crystal & functional & remark & static relative permittivity \\
\hline
Si0.71Nb0.29O1.234N0.608 glass & ML-r2SCAN & a learned potential made the glass & 9.1 \\